Crystal, Theory, Remark, Electron tunneling barrier [eV]
amorphous Ga0.8Er0.2O1.5–Si interface, ML-r2SCAN with hybrid band edges, a learned potential made the glass; this method failed a lab check; 4f levels left out, -0.08